Estimated by a model fitted to DFT

We ran ML-r²SCAN+rVV10 on the Fd-3m LaRh₂(110)/R-3c LaCuO₃(10-14) interface and found that its work of separation per unit area is 4 J m-2. When the Im-3m Fe(111)/P6₃/mmc Ru(0001) interface is calculated with ML-r²SCAN+rVV10, the work of separation per unit area is 4.4 J m-2. When the OsB₂(110) (ruthenium diboride structure)–Cu(111) interface is calculated with ML-r²SCAN+rVV10 (remark: this method has passed no lab check, and failed one on pairs that react), the interface separation energy is 3.4 J m-2. When the P6₃/mmc C(0001)/Fm-3m Al(100) interface is calculated with ML-r²SCAN+rVV10, the work of separation per unit area is 0.2 J m-2. We ran ML-r²SCAN+rVV10 on the CaF₂(110) (fluorite structure)–Pt(001) interface (remark: this method failed a lab check: a work of adhesion's change between two substrates) and found that its interface separation energy is 0.6 J m-2. We ran ML-r²SCAN+rVV10 on the Cmcm SrSn(010)/P6₃/mmc PtSn(10-11) interface and found that its work of separation per unit area is 1.7 J m-2. We ran ML-r²SCAN+rVV10 on the I4₁/amd WB(001)/I4/mcm Ta₂Si(211) interface and found that its work of separation per unit area is 4.7 J m-2. When the P4/mbm V₃B₂(100)/R-3m SrCN₂(11-20) interface is calculated with ML-r²SCAN+rVV10 (remark: this method failed a lab check: work of separation), the work of separation per unit area is 1.6 J m-2.